Estimated by a model fitted to DFT

ML-r2SCAN+rVV10 predicts that K(110) with a Ti2GaC(0001) overlayer has a work of separation (WoS) of 0.9 J/m2.
ML-r2SCAN+rVV10 predicts that PtAl(110) with a ThTe(111) overlayer has a work of separation (WoS) of 3.3 J/m2.
ML-r2SCAN+rVV10 predicts that TaSi2(0001) with a Th(111) overlayer has a work of separation (WoS) of 3.2 J/m2.
ML-r2SCAN+rVV10 gives Fe4N(111) with a PrHg(110) overlayer a work of separation (WoS) of 2.9 J/m2.
ML-r2SCAN+rVV10 predicts that MgF2(110) with a ZnPdF6(01-12) overlayer has a work of separation (WoS) of 0.4 J/m2.
ML-r2SCAN+rVV10 predicts that Li(110) with a ZrC(100) overlayer has a work of separation (WoS) of 1.4 J/m2.
ML-r2SCAN+rVV10 predicts that NdCd(110) with a SrNbO3(010) overlayer has a work of separation (WoS) of 2.1 J/m2.
ML-r2SCAN+rVV10 gives R-3m NaLuS2(0001) on P63/mmc CuScO2(10-10) a work of separation (WoS) of 0.5 J/m2.
ML-r2SCAN+rVV10 gives TaSe3(001) with a LaPt2(110) overlayer a work of separation (WoS) of 1.6 J/m2.
ML-r2SCAN+rVV10 predicts that a Pb(001)/Li-terminated LiAlO2(101) stack (remark: this method failed a lab check: a work of adhesion's change between two substrates) has an interfacial cleavage energy of 0.3 J/m2.
ML-r2SCAN+rVV10 gives P-3m1 MgBe2N2(10-11) on I-42d ZnSnP2(100) a work of separation (WoS) of 0.4 J/m2.
ML-r2SCAN+rVV10 gives NbTe2(20-1) with a fcc Co(100) overlayer a work of separation (WoS) of 1.5 J/m2.
ML-r2SCAN+rVV10 gives SrZnO2(001) with a Sn(100) overlayer (remark: this method failed a lab check: work of separation) a work of separation (WoS) of 1.3 J/m2.
ML-r2SCAN+rVV10 gives SrMoO4(001) with a Cs2TeCl6(100) overlayer a work of separation (WoS) of 0.2 J/m2.
ML-r2SCAN+rVV10 gives Pm-3m MgPd(110) on P63/mmc Ti2GaN(10-10) a work of separation (WoS) of 1.7 J/m2.
ML-r2SCAN+rVV10 gives Be2C(111) with an Al4CO4(110) overlayer a work of separation (WoS) of 1.4 J/m2.
ML-r2SCAN+rVV10 gives NiTiO3(10-11) with a Zr3GeO8(001) overlayer a work of separation (WoS) of 1.5 J/m2.
ML-r2SCAN+rVV10 gives Ca2Al2O5(010) with a V2AlC(0001) overlayer (remark: this method failed a lab check: work of separation) a work of separation (WoS) of 2.4 J/m2.
ML-r2SCAN+rVV10 predicts that RbHoS2(10-14) with a TlSbTe2(0001) overlayer has a work of separation (WoS) of 0.3 J/m2.
ML-r2SCAN+rVV10 gives AlSb(110) with a ZrCoBi(110) overlayer a work of separation (WoS) of 2.1 J/m2.
ML-r2SCAN+rVV10 gives P4/mmm MnAl(001) on P63/mmc Os(10-11) a work of separation (WoS) of 5.5 J/m2.
ML-r2SCAN+rVV10 predicts that V3B2(201) with a Cu(110) overlayer has a work of separation (WoS) of 3.8 J/m2.
ML-r2SCAN+rVV10 predicts that I4/m Nb5Se4(110) on R-3m NaHF2(01-12) (remark: this method failed a lab check: work of separation) has a work of separation (WoS) of 0.4 J/m2.
ML-r2SCAN+rVV10 gives SrCaSn(001) with an AuSn(0001) overlayer (remark: this method failed a lab check: work of separation) a work of separation (WoS) of 2 J/m2.
ML-r2SCAN+rVV10 gives Fm-3m ScB12(110) on P4/nmm ZrS(001) a work of separation (WoS) of 1.7 J/m2.
ML-r2SCAN+rVV10 predicts that Pnnm FeAs2(010) on Pm-3m KMgH3(110) has a work of separation (WoS) of 1 J/m2.
ML-r2SCAN+rVV10 predicts that a Be(0001)/YVO4(100) stack (remark: this method failed a lab check: a work of adhesion's change between two substrates) has an interfacial cleavage energy of 0.7 J/m2.
ML-r2SCAN+rVV10 gives MgCl2(0001) with an YRh2(111) overlayer (remark: this method failed a lab check: work of separation) a work of separation (WoS) of 0.6 J/m2.
ML-r2SCAN+rVV10 predicts that P63mc MoN(10-10) on Fm-3m NiO(100) (remark: this method failed a lab check: work of separation) has a work of separation (WoS) of 2.1 J/m2.
ML-r2SCAN+rVV10 predicts that a Ba(110)/PtCoO2(01−12) stack (remark: this method has passed no lab check, and failed one on pairs that react) has an interfacial cleavage energy of 2.3 J/m2.
ML-r2SCAN+rVV10 gives Cu3NbS4(110) with a ZnSnO3(11-20) overlayer a work of separation (WoS) of 1 J/m2.
ML-r2SCAN+rVV10 gives Be(10-11) with an Ir2Si(001) overlayer a work of separation (WoS) of 4.1 J/m2.